Machine-learning estimates, not calculations

[estimated r²SCAN+rVV10] Fm-3m Pd(111) on Pm-3n Nb3Sn(110): separation work = 5.41 J/m^2
[estimated r²SCAN+rVV10] RbAlF4(100)/Rb2PtS2(011) interface: separation work = 0.38 J/m^2
[estimated r²SCAN+rVV10] Pm-3m HoHg(100) on P21/m TaSe3(001): separation work = 2.6 J/m^2
[estimated r²SCAN+rVV10] LuPd(100)/V3S(110) interface: separation work = 2.86 J/m^2
[estimated r²SCAN+rVV10] Mo3B2(100)/Ni(100) interface: separation work = 4.83 J/m^2
[estimated r²SCAN+rVV10] Pnma NiSi(111) on I41md NbAs(001): separation work = 4.3 J/m^2
[estimated r²SCAN+rVV10] Sc3InN(100)/Li2AgSb(100) interface (remark: this method failed a lab check: work of separation): separation work = 1.89 J/m^2
[estimated r²SCAN+rVV10] ZnTe(100)/ScPdSb(110) interface: separation work = 0.93 J/m^2